Rough figures, taken from calculations and perturbed at random.

Going by approximate r2SCAN, the rigid work of separation for crystalline Mo on amorphous Al2O3 with 4.5 O/nm² between them (remark: a learned potential made the glass) should be about 1.2 J/m².
[approximate r2SCAN] The upper limit on E_mig for 3D diffusion for migration of the H interstitial in rutile TiO2 (P4_2/mnm, No. 136, q=+1) (remark: The test that the top is a first-order saddle didn't settle) is about 1.09 eV.
This section concerns Ag on Cd's site next to As on Te's site in zinc-blende CdTe (F-43m), whose (−/2−) CTL above the VBM in approximate r2SCAN is 0.32 eV.
Q: What is the approximate PBE0 (+/0) CTL above the VBM for the V_{O}-Al_{Zr} associate in baddeleyite (ZrO2)? A: 5.0 eV.
We report the approximate HSE06 metastable (+/0) CTL below the CBM for Hf on La's site next to interstitial H in hexagonal La2O3 (P-3m1) as 4.03 eV.
Within approximate r2SCAN, the E_seg at the most stable site for Ni in Pt at 400 K comes to -0.2 eV.
Here the vacancy–solute binding energy (positive values indicate attraction) for Ge migration by the vacancy mechanism in Pt (Fm-3m, fcc, on Pt's site, paired with a vacancy of Pt) is given by approximate r2SCAN as about 0.26 eV.
Here the VBO (In0.5Al0.5As relative to In0.5Ga0.5As) for the In0.5Al0.5As/In0.5Ga0.5As(001) interface is given by approximate r2SCAN as about -0.1 eV.
As for Mg on Zr's site next to Ta on Zr's site in monoclinic ZrO2 (P21/c) (remark: the host may rearrange around Mg_Zr–Ta_Zr(+1)), the pair binding energy for (Mg_{Zr}–Ta_{Zr})^+ from Mg_{Zr}^0 + Ta_{Zr}^+ (energy cost of separating the pair) with approximate r2SCAN comes out at about 0.21 eV.
For an a-HfO1.71N0.19/gallium nitride gate stack (remark: a learned potential made the glass; this method failed a lab check: barrier for electrons), the conduction band offset (CBO, barrier for electrons) at the approximate r2SCAN with hybrid band edges level of theory is 1.80 eV.
For rhombohedral barium hexafluorotitanate (11-20) deposited on trigonal BaMg2Sb2(0001), the approximate r2SCAN+rVV10 with HSE06 band edges VBO (BaTiF6 relative to BaMg2Sb2) is about -6.2 eV.
We consider W with Mn in solid solution (400 K), for which the approximate r2SCAN E_seg at the most stable site is about -1.03 eV.
